Surrogate-model predictions for materials that may not exist

ML-r²SCAN gives Ti and Sn on each other's sites in Ti3Sn [P63/mmc] (charge: 0) an energy required to interchange two atoms on nearby lattice sites of 1.85 eV.

ML-r²SCAN gives Hf and Zn on each other's sites in Zn2HfO4 [P4322] (charge: 0) an energy required to interchange two atoms on nearby lattice sites of 0.69 eV.

ML-r²SCAN gives Si and Ti on each other's sites in monoclinic BaTiSiO5 [P21/c] (charge: 0) an energy required to interchange two atoms on nearby lattice sites of 1.91 eV.

ML-r²SCAN predicts that Ba and Ti on each other's sites in orthorhombic BaTi2PoO7 [Pna21] (charge: 0) has an energy required to interchange two atoms on nearby lattice sites of 4.08 eV.

ML-r2SCAN+rVV10 gives In and Te on each other's sites in tetragonal In2Te5 [I4/m] (charge: 0) an energy required to interchange two atoms on nearby lattice sites of 2.08 eV.

ML-r²SCAN gives Tl and Co on each other's sites in tetragonal TlCo2S2 [I4/mmm] (charge: 0) an energy required to interchange two atoms on nearby lattice sites of 2.84 eV.

ML-r²SCAN predicts that Pd and Zr on each other's sites in orthorhombic ZrPdGe [Pnma] (charge: 0) has an energy required to interchange two atoms on nearby lattice sites of 2.90 eV.

ML-r²SCAN gives Ir and Ga on each other's sites in monoclinic Ir2Ga5 [C2/c] (charge: 0) an energy required to interchange two atoms on nearby lattice sites of 1.91 eV.